Estimates, from a fitted model

compound | ML-estimated band gap E_g [electron-volts]
Ba2Mg0.3Ni0.7TeO6 (Fm-3m): 3.4
CdSn0.7Ge0.3P2: 1.3
Na2Mn0.9Co0.1Ge2Se6: 1.9
CaMg1.3Zn0.7N2 (P-3m1): 2.7
Nd2CaS6Cu2: 1.7
K2GaInSe4: 2.6
SrV2Sb2O11: 2.3
NaIn0.2Y0.8Te2O6: 3.9
ErPdSb: 0.22
YTlSe2: 1.5
Zn3H10C2Se4Br2O12: 4.4
Nd2Rh2O7: 0.38
K2AgBiI4.7Br1.3: 2.0
MgSnP2 (I-42d): 1.9
Dy0.25Mg0.75H3O3: 6.0
Bi3SbS6: 1.3